Estimates, from a fitted model

ML-estimated formation enthalpy [eV/at.]
Co2Ir (P6_3/mmc) 0.00
Zn2Si -0.06
K2NaScCl6 -2.35
Hf0.03Zr0.97S2 -1.77
Eu16S7 -1.61
CsRb2YCl6 -2.46
Ni2MgAl -0.42
O4Zn2Zr (Fd-3m) -2.65
In4Ag6GeP2S10 -0.43
Ti3FePS9 -1.07
Al2N6 -0.18
LaCrN2 -1.20
SrGeI4Cl2 -1.14
Ag1.8Tl0.2F -0.77
ErAuO3 -2.12
ClEu3O4 -3.31
Cu3Al -0.18
PtBr3Cl3O12F16 -0.82
Li9I6N2 -1.07
IrHf4 -0.50
Ge2Ga -0.02
ZnNi3 -0.17
CsBrF2 -1.86
LiB2 -0.23
Fe2Ga5 -0.19
Al2In9As11 -0.35
Mn3Ga2(SiO4)3 -2.65
Ag2As2O4 -0.96
rocksalt gadolinium monoxide -3.13
Ti3Si8Sn3O28 -2.84
NbAl1.9Cu0.1 -0.41
Rb2NaZrI6 -1.45